Estimated by a model fitted to DFT

LaRu2 (110) deposited on Ba3Nb2O8 (0001)
functional: ML-r2SCAN+rVV10
remark: this method failed a lab check: work of separation
ideal work of separation (W_sep): 0.9 J m-2

TiTc (100) deposited on ScPt (110)
functional: ML-r2SCAN+rVV10
ideal work of separation (W_sep): 3.5 J m-2

F-43m CuI(110) on Fm-3m PbS(111)
functional: ML-r2SCAN+rVV10
ideal work of separation (W_sep): 0.2 J m-2

P31c Si3N4(10-10) on P21/c LaTaO4(100)
functional: ML-r2SCAN+rVV10
ideal work of separation (W_sep): 2.2 J m-2

Ti3AlC (100) deposited on TiO (20-1)
functional: ML-r2SCAN+rVV10
ideal work of separation (W_sep): 4.3 J m-2

CoGa (110) deposited on LiGa (110)
functional: ML-r2SCAN+rVV10
ideal work of separation (W_sep): 2.1 J m-2

ScAl3 (100) deposited on CrB (111)
functional: ML-r2SCAN+rVV10
ideal work of separation (W_sep): 3.3 J m-2

Ta (110) on calcite-structured MgCO3 (10−14)
functional: ML-r2SCAN+rVV10
remark: this method failed a lab check: a work of adhesion's change between two substrates
separation work: 0.7 J m-2

Fd-3m LaRu2(100) on C2/c BiO2(100)
functional: ML-r2SCAN+rVV10
remark: this method failed a lab check: work of separation
ideal work of separation (W_sep): 4.9 J m-2

AlGaN2 (010) [wurtzite (10-10)] deposited on BiGaO3 (001)
functional: ML-r2SCAN+rVV10
ideal work of separation (W_sep): 1.4 J m-2

Ca (100) deposited on CoSi (100)
functional: ML-r2SCAN+rVV10
ideal work of separation (W_sep): 2.2 J m-2

Fe (111) deposited on Ag (110)
functional: ML-r2SCAN+rVV10
ideal work of separation (W_sep): 2.5 J m-2

PdCoO2 (01-15) deposited on TiSe (10-10)
functional: ML-r2SCAN+rVV10
ideal work of separation (W_sep): 1.6 J m-2

SrPd2 (111) deposited on Mn2Au (110)
functional: ML-r2SCAN+rVV10
ideal work of separation (W_sep): 1.9 J m-2

La2Hf2O7 (110) deposited on CaTiO3 (100)
functional: ML-r2SCAN+rVV10
ideal work of separation (W_sep): 1 J m-2

Pmmn Cu3Sn(100) on Ibam SiS2(100)
functional: ML-r2SCAN+rVV10
remark: this method failed a lab check: work of separation
ideal work of separation (W_sep): 0.2 J m-2